These calculated values have been blurred a little, so none is exact

A single N atom replacing O paired with substitutional N on the O site at nearest-neighbour distance in α-quartz SiO2 was studied in approximate HSE06 (remark: the host may rearrange around N_O–N_O(+3); N_O–N_O(+3) may not be converged; the host may rearrange around N_O–N_O(+2)), where its ε(+3/+2) referenced to the valence band edge equals 1.12 eV. C on O's site next to Ta on Hf's site in monoclinic HfO2 was studied in approximate HSE06, where its binding energy of the +3 complex equals 0.16 eV. The nearest-neighbour pair of Fe at a site normally held by Ga and one F atom in place of a host N atom in wurtzite GaN (space group P63mc) was studied in approximate HSE06, where its energy gain upon F_N(+2) + Fe_Ga(-1) → F_N–Fe_Ga(+1) equals 1.93 eV. The Mg-on-Al substitution and the Ti-on-Al substitution on neighbouring sites in α-Al2O3 was studied in approximate HSE06, where its binding energy in the neutral charge state equals 4.17 eV. Within approximate HSE06, a Zn atom occupying a Si site next to interstitial C in diamond cubic Si (space group Fd-3m) (remark: Zn_Si–C_i can rearrange into a lower defect) is found to have a fixed-charge binding energy for Zn_Si(-2) + C_i(0) → Zn_Si–C_i(-2) of 1.05 eV. Within approximate HSE06, Ga substituting for Si as a nearest neighbour of O at an interstitial site in 4H-SiC (space group P63mc) is found to have a reaction energy gain for Ga_Si(-1) + O_i(+1) → Ga_Si–O_i(0) of 0.6 eV.